Estimated by a model fitted to DFT

ML-HSE06 run on monoclinic HfO2 [P21/c], C on O's site next to interstitial Cr finished: association energy for C_O³⁺ + Crᵢ⁺ ⇌ (C_O–Crᵢ)⁴⁺ (positive = bound) = 0.52 eV